# Predictions of a model fitted to DFT for known or invented materials (not simulated directly)

crystal  symmetry  case  theory  remark  result
glassy Fe$_{87}$Co$_{8}$P$_{5}$ (at.%)  -  -  ML-r²SCAN  a learned potential made the glass  density 7.58 g cm⁻³
AgLiP$_{2}$S$_{6}$  C2/m, no. 12  $\mathrm{As_{S}}$ defect  ML-DD-RSH-CAM  further charges may be stable  (0/+) thermodynamic transition level above the valence band edge 0.85 eV
hexagonal GaN(0001)B with a cubic CoSi$_{2}$(111) overlayer, lattice match 2  -  -  ML-r²SCAN+rVV10 with HSE06 band edges  this method failed a lab check  Schottky barrier height for electrons 0.54 eV
Sc3In  Pm-3m  (221) surface  ML-r²SCAN  -  γ$_{surf}$ 1.33 J/m²
ZrNb3C4  P-3m1  -  ML-r²SCAN  -  resistivity ρ at 300 K 54 micro-ohm cm
WMo$_{2}$C  P6$_{3}$/mmc, no. 194  (10-10) surface plane  an ML model of the study of adsorption in HSE06 (starting from r²SCAN+rVV10's structures)  -  adsorption energy E$_{ads}$ of CO calculated with the HSE06 hybrid functional -2.17 eV
Au$_{2}$B$_{2}$SeN$_{3}$  C2, no. 5  -  ML-r²SCAN  -  formation energy from the elements -0.36 eV atom⁻¹
LuPO4  C2/c  Lu vacancy  ML-HSE  further charges may be stable  (0/+) thermodynamic transition level above the valence band edge 0.72 eV
Cr$_{3}$RbSe$_{3}$  P6$_{3}$/m, no. 176  -  ML-r²SCAN  without LO-TO splitting  maximum zone-center phonon frequency (no LO-TO splitting) 299 cm^-1
Tl$_{2}$SiTe$_{4}$  Pma2, no. 28  -  ML-r²SCAN+rVV10  -  bulk modulus 20.9 GPa
Rh$_{7}$IrCoAl$_{7}$Ca$_{16}$  R3m, no. 160  (11-20) surface plane  ML-r²SCAN+rVV10  -  γ$_{surf}$ 0.90 J/m²
potassium aluminate (KAlO$_{2}$)  Pna2$_{1}$, no. 33  -  ML-HSE  -  ε$_{∞}$ 2.48